Predictions of a model fitted to DFT for real and hypothetical materials (not first-principles results).

Task: estimate the ML-r²SCAN+rVV10 result for amorphous Al50Zr36Co14 oxide (remark: a learned potential made the glass).
Answer: Young's modulus 141 GPa

Q: What does ML-r²SCAN+rVV10 give for amorphous In-Sn-Ga-O (cation ratio In:Sn:Ga = 52:24:24) (remark: a learned potential made the glass)?
A: The Young's modulus is 115 GPa.

Task: estimate the ML-r²SCAN+rVV10 result for amorphous Si-Y-Ca-O-N (cation ratio Si:Y:Ca = 56:37:7, N/(N+O) = 0.48) (remark: a learned potential made the glass).
Answer: Young's modulus 127 GPa

Task: estimate the ML-r²SCAN+rVV10 result for amorphous Si71Ti22O7 at 2.475 g/cm³ (remark: a learned potential made the glass).
Answer: Young's modulus 130 GPa

Q: What does ML-r²SCAN+rVV10 give for amorphous Nb–As–Se (20 at.% Nb, 47 at.% As and 33 at.% Se) (remark: a learned potential made the glass)?
A: The Young's modulus is 34 GPa.

Q: What does ML-r²SCAN+rVV10 give for amorphous In75Sn18Si7 oxide (remark: a learned potential made the glass)?
A: The Young's modulus is 108 GPa.

Q: What does ML-r2SCAN give for amorphous Co–Zr–B (68 at.% Co, 10 at.% Zr and 22 at.% B) (remark: a learned potential made the glass; the modulus is about 15% above a fully relaxed glass's)?
A: The Young's modulus is 174 GPa.

Q: What does ML-r²SCAN+rVV10 give for amorphous Sn85In15 oxide (remark: a learned potential made the glass)?
A: The Young's modulus is 126 GPa.

Q: What does ML-r²SCAN+rVV10 give for amorphous ScLaTaNbOx (Sc:La:Ta:Nb = 33:24:22:21) (remark: a learned potential made the glass)?
A: The Young's modulus is 99 GPa.

Q: What does ML-r2SCAN give for amorphous FeZr (atomic ratio Fe:Zr = 90:10) (remark: a learned potential made the glass; the modulus is about 15% above a fully relaxed glass's)?
A: The Young's modulus is 134 GPa.

Task: estimate the ML-r²SCAN+rVV10 result for amorphous aluminum bismuth oxide (Bi/(Al+Bi) = 0.5) (remark: a learned potential made the glass).
Answer: Young's modulus 73 GPa

Q: What does ML-r²SCAN+rVV10 give for amorphous B60W25C15 at 2.855 g/cm³ (remark: a learned potential made the glass)?
A: The Young's modulus is 454 GPa.